ML estimates for materials that may not exist (not calculations)

Calculations on CaZnGe$_{2}$O$_{6}$ (C2/c, no. 15) with ML-r²SCAN yield a m$_{h}$* of 3.02 m_0.
With ML-r²SCAN, we obtain for LuBiO4 (P2/c) a m$_{h}$* of 3.4 m_0.
Calculations on RbTlPuO$_{4}$ (I4mm, no. 107) with ML-r²SCAN yield a m$_{h}$* of 3.8 m_0.
Calculations on Tl₂Sr₂US₆ (thallium strontium uranium sulfide) (#12) with ML-r²SCAN+rVV10 yield a m$_{h}$* of 1.15 m_0.
Calculations on K$_{9}$YSc$_{2}$Ta$_{4}$Se$_{6}$S$_{22}$ (C2/m, no. 12) with ML-r²SCAN+rVV10 yield a m$_{h}$* of 3.06 m_0.
Calculations on RbCuUSe$_{3}$ (Cmcm, no. 63) with ML-r²SCAN+rVV10 yield a m$_{h}$* of 4.3 m_0.
With ML-r²SCAN+rVV10, we obtain for C$_{16}$H$_{6}$Cu$_{2}$N$_{16}$ (P2$_{1}$/c, no. 14) a m$_{h}$* of 9.2 m_0.
With ML-r²SCAN, we obtain for Rb$_{2}$SrP$_{2}$O$_{6}$ (R$\bar{3}$m, no. 166) a m$_{h}$* of 1.64 m_0.
With ML-r²SCAN, we obtain for SrAl$_{2}$O$_{4}$ (P2$_{1}$/m, no. 11) a m$_{h}$* of 1.75 m_0.
Calculations on BaSrMgS$_{3}$ (Pnma, no. 62) with ML-r²SCAN+rVV10 yield a m$_{h}$* of 1.39 m_0.
Calculations on LaLu2I3BrCl5 (P1) with ML-r²SCAN+rVV10 yield a m$_{h}$* of 2.38 m_0.
Calculations on BaCaBNbO$_{6}$ (P222, no. 16) with ML-r²SCAN yield a m$_{h}$* of 4.0 m_0.
Calculations on AsTeCl (Pnma, no. 62) with ML-r²SCAN+rVV10 yield a m$_{h}$* of 0.71 m_0.
With ML-r²SCAN+rVV10, we obtain for Sn$_{2}$(PO$_{4}$)F (P4/nmm, no. 129) a m$_{h}$* of 0.90 m_0.
Calculations on Sc3CH3F8 (Cm) with ML-r²SCAN yield a m$_{h}$* of 8.8 m_0.
Calculations on Y2MgO4 (Cmce) with ML-r²SCAN yield a m$_{h}$* of 1.97 m_0.